About these data: all values are estimated by a machine-learned model of the named method and are neither calculated nor measured. Some random noise has been added.

The estimated HSE06 data give the defect-pair binding energy for the C_N substitutional defect and the Ga_Al substitutional defect on neighbouring sites in wurtzite AlN (remark: all defects neutral) as about 0.98 eV.
Entry for an interface between GdSi2 and Si(110) containing one Ti atom in an interstitial position (remark: an idealized interface): estimated r2SCAN bulk-to-interface segregation energy = -2.1 eV.
Entry for the defect in Si made by adding the vanadium interstitial to a vacancy with two Be on neighbouring lattice sites: estimated HSE06 trap binding energy (last interstitial only, all species neutral, positive if trapped) = 2.5 eV.
Within the estimated r2SCAN approximation, the interface segregation energy (referenced to the dopant inside the semiconductor, negative if the best interface site attracts it) for interstitial Zn in the interfacial region of NiB (relaxed from COD 9008947)/Si(110) (remark: an idealized interface) takes the value about -2.16 eV.
